Machine-learning estimates for materials that may not exist (not calculations):

crystal	theory	remark	result
cadmium sulfide (10-10) contacted by ErPt2	ML-r2SCAN	-	interfacial energy σ -0.09 J m-2
amorphous SiO2/HfO2 stack with an oxide layer whose cations are 75% cerium and 25% technetium	ML-r2SCAN	a learned potential made the glass; this method failed a lab check; the HfO2 is largely crystalline	change in threshold voltage -0.452 V